Estimates, from a fitted model

# ML-estimated bulk modulus [GPa]; ML-estimated Debye temperature [kelvins]
Sr0.0012Co0.9988SnO3 (space group Pnma) | 189 490
CsTbNb4O12 | 111 400
Co2YB2C | 192 530
HfS2.76Se0.24 | 47.9 250
potassium osmate | 54 290
Fe2.9Sn0.9Ge0.1Se2 | 54 230
PtAlSe3 | 37.4 200
Sc4Y6Zr6O27 | 161 570
GeMo6S8 (space group R-3, rhombohedral) | 85 290
Os2LiO6 | 169 400
Au2ZrMgSb2 | 85 210
PtTa2O6 | 242 410
Os3Mg2O11 | 166 450
I2O7 | 28.2 270
Ag4InBS5 | 46.3 180
TiGeO4 | 215 680
Ba0.9Ca0.1O | 77 290
Zn0.995Mo0.005O | 142 420
LiIn(GeS3)2 | 32.1 260
LiSc0.99Cr0.01GeS4 | 48.9 330
AgCoO2.03S0.03 | 175 370
La3Bi4Pd3 | 77 190
NiTaTe2 | 45.3 170
Sn2CuLa | 72 250
FeSr2H6 | 53 430
MnGeS3 | 36.1 260
Mo3Ta | 248 400
Eu2SbAs4Ni4Er | 73 250
CrMnSbO6 (space group P4_2nm, tetragonal) | 203 600
Ba0.92Ni4Sb8.56Sn3.44 | 78 260
Mg0.9Mn0.1Cr2O4 | 194 630
Co4S | 166 370